# Surrogate-model predictions for known or invented materials (not first-principles results)

In2WO7 (I4/m) was studied in ML-r²SCAN+rVV10, where its theoretical minimum κ_L equals 1.00 W/m-K.
Pd5AgAl6 (P2/m) was studied in ML-DFT (r2SCAN) (remark: probably metallic, and in good metals electrons carry most of the heat), where its theoretical minimum κ_L equals 1.01 W/m-K.
Within ML-DFT (r2SCAN), Ti4Pd (Fmmm) (remark: probably metallic, and in good metals electrons carry most of the heat) is found to have a theoretical minimum κ_L of 0.93 W/m-K.
La3Zr2Ag3 (Immm) was studied in ML-DFT (r2SCAN) (remark: probably metallic, and in good metals electrons carry most of the heat), where its theoretical minimum κ_L equals 0.421 W/m-K.
Within ML-DFT (r2SCAN), PdPt6Li (P4/mmm) (remark: probably metallic, and in good metals electrons carry most of the heat) is found to have a theoretical minimum κ_L of 0.784 W/m-K.
C6H4PdN6O8Zn2 (I-42m) was studied in ML-r²SCAN+rVV10, where its theoretical minimum κ_L equals 0.730 W/m-K.
Within ML-DFT (r2SCAN), ZrMg2Al5 (I4/mmm) (remark: probably metallic, and in good metals electrons carry most of the heat) is found to have a theoretical minimum κ_L of 1.23 W/m-K.
Within ML-r²SCAN+U, Ba3CoO5 (I4/mcm) is found to have a theoretical minimum κ_L of 0.808 W/m-K.